# Values estimated by a neural network for possibly hypothetical materials (not first-principles results)

ML-HSE06 hybrid DFT predicts that the (111) orthorhombic GaAl2ClO3F2 surface [Pca21] (from the bulk band edges) has an ionization energy of 9.67 eV.